Estimated by a model fitted to DFT

{"formula": "zirconium disilicide (001)/LuPd(100)", "xc": "estimated r²SCAN+rVV10", "interfacial work of separation [J m⁻²]": 3.01}
{"formula": "gadolinium antimonide (100)/aluminum(100)", "xc": "estimated r²SCAN+rVV10", "interfacial work of separation [J m⁻²]": 1.37}
{"formula": "P6/mmm AlB2(0001) on Pm-3m TiRe(110)", "xc": "estimated r²SCAN+rVV10", "interfacial work of separation [J m⁻²]": 5.39}
{"formula": "titanium(0001)/Cu₂SnTe₃(121)", "xc": "estimated r²SCAN+rVV10", "interfacial work of separation [J m⁻²]": 2.73}